In place of calculations or measurements, all entries below give a machine-learned model's estimate of what the named method would yield. Some random noise has been added.

Here the E$_{bind}$ for neutral pair from neutral constituents (> 0 is attractive) for a Zn dopant on a Ga site next to a Cl dopant on a P site in GaP is given by surrogate HSE06 as about 2.31 eV.
For reference, the surrogate HSE06 E_bind (neutral defects, isolated defects minus complex) for a manganese–bromine defect pair (Mn(i)–Br(Te)) in cubic zinc telluride is about 0.3 eV.
Using surrogate HSE06, we find that the complex binding energy (> 0 is attractive) for neutral defects for a Cl–Pd defect pair (Cl_{As}–Pd_{Al}) in zinc-blende aluminum arsenide is about 1.43 eV.
Density functional theory with surrogate HSE06 puts the pairing energy for neutral defects (positive if bound) for a missing Ce atom complexed with an interstitial Fe atom in ceria (cerium(IV) oxide) (Fm-3m) at 5.0 eV.
The surrogate HSE06 functional places the binding energy (positive if they attract) (between neutral defects) for a Sb–Mn defect pair (Sb(O)–Mn(i)) in ceria (CeO2) at 1.7 eV.
The binding energy Eb (neutral defects, energy released on pairing) that surrogate HSE06 assigns to calcium replacing boron paired with tantalum at an interstitial site in h-boron nitride (#194) is about 5.76 eV.
For a defect pair of a nitrogen monovacancy and interstitial lithium in disilicon dinitride oxide (Cmc2_1), we find the surrogate HSE06 pairing energy (neutral defects, positive if bound) to be 4.2 eV.
Question: For a defect pair of a native Hf interstitial and an interstitial Ni atom in m-hafnium oxide, what is the association energy (> 0 is attractive) for neutral defects in surrogate HSE06? Answer: about -0.9 eV.
The pairwise binding energy obtained with surrogate HSE06 for a pair of adjacent defects in MoTe$_{2}$ monolayer comprising one Hf atom adsorbed on the sheet and O at a site normally held by Mo (remark: all defects neutral) is 4.0 eV.
Result for a pair made of a Cu interstitial defect and substitutional Te on the As site in CuAu-I ordered In₀.₅Ga₀.₅As (No. 115, alloy in an ordered configuration), surrogate HSE06 level, binding energy (neutral defects, energy released on pairing): 0.1 eV.
The predicted binding energy of the complex (neutral defects, positive if bound) for the Zn(i)-N(i) complex in hexagonal La2O3, using surrogate HSE06, is 4.6 eV.
For reference, the surrogate HSE06 complex binding energy (energy released on pairing) for neutral defects for a complex of an O substitutional on C and a W substitutional on Si in zinc-blende SiC is 1.7 eV.
Going by surrogate HSE06, the binding energy (positive if they attract) (between neutral defects) for Be on W's site next to Zr on W's site in 2H-WS2 (P63/mmc) should be 0.6 eV.
For the binding energy (positive if they attract) (between neutral defects) of As_Cu-Cᵢ in cuprite Cu₂O, surrogate HSE06 yields 1.02 eV.
What does surrogate HSE06 give for the neutral binding energy (referenced to the two isolated neutral defects, positive if pairing is favoured) of an extra Mn atom on the monolayer as a nearest neighbour of an extra Pt atom on the monolayer in MoTe$_{2}$ monolayer? 1.0 eV.
Note on Na on Ga's site next to Se on N's site in wurtzite GaN (P63mc): binding energy for neutral defects (isolated defects minus complex) with surrogate HSE06 is 3.3 eV.
